crystal & space group & system & functional & result \\
\hline
TbBi & Pm-3m & (110) surface & ML-RPBE & adsorption energy of atomic nitrogen at the GGA-RPBE level -0.29 eV \\
hexagonal Y$_3$Ru & P$\bar{6}$m2 & (Y_Ru + Ru_Y) defect complex, charge: 0 & ML-r2SCAN & swap energy ΔE$_{swap}$ for two nearby atoms 3.14 eV \\